Calculated results with some random noise added

Crystal  Space group  Case  Theory  Remark  Result
ferroelectric orthorhombic HfO2  -  Sr-H pair (Sr_Hf–H_i)  approximate hybrid DFT (HSE06)  the host may rearrange around Sr_Hf–H_i(+1)  transition level above valence band (+1/-1) 0.7 eV
alpha-Al2O3  -  C-Cl pair (CAl–ClO)  approximate hybrid DFT (HSE06)  C_Al–Cl_O(-2) can rearrange into a lower defect; C_Al–Cl_O(-2) has rearranged away from the named sites; C_Al–Cl_O can rearrange into a lower defect  transition level above valence band (0/-2) 5.54 eV
4H-SiC  -  B-Ga pair (BC–GaSi)  approximate hybrid DFT (HSE06)  B_C–Ga_Si(+4) can rearrange into a lower defect; B_C–Ga_Si(+4) may not be converged; at or just beyond a band edge in HSE06  transition level above valence band (+4/0) 0.17 eV
Si  -  Al-Ga pair (AlSi–GaSi)  approximate hybrid DFT (HSE06)  -  binding energy (positive if they attract) (between neutral defects) 0.65 eV
ordered Hf0.5Zr0.5O2  Pc, no. 7  La-Si pair (LaHf–SiHf), alloy in an ordered configuration  approximate hybrid DFT (HSE06)  -  binding energy (positive if they attract) (La_Hf(-1) + Si_Hf(+1) → La_Hf–Si_Hf(0)) 0.64 eV
monoclinic ZrO2  -  Al-N pair (AlZr–NO)  approximate hybrid DFT (HSE06)  the host may rearrange around Al_Zr–N_O(0)  binding energy (positive if they attract) (Al_Zr(-1) + N_O(+1) → Al_Zr–N_O(0)) 1.58 eV
alpha-quartz SiO2  -  P-vacancy pair (PSi–VSi)  approximate hybrid DFT (HSE06)  P_Si–v_Si(-1) has rearranged away from the named sites; the host may rearrange around P_Si–v_Si(-1); P_Si–v_Si(-3) may not be converged  transition level above valence band (-1/-3) 5.18 eV
wurtzite AlN  P63mc  Hf on Al's site next to interstitial H  approximate hybrid DFT (HSE06)  -  binding energy (positive if they attract) (Hf_Al(+1) + H_i(+1) → Hf_Al–H_i(+2)) -0.46 eV